ML estimates for real and hypothetical materials (not calculations)

ML-r2SCAN+U and HSE06 gives Ba₂MnCrO₆ (barium manganese chromium oxide) (P-1) an ε(0) of 30.0.
ML-r2SCAN+U predicts that V₃MnO₇ (vanadium manganese oxide) (Ama2) has an ε(0) of 23.4.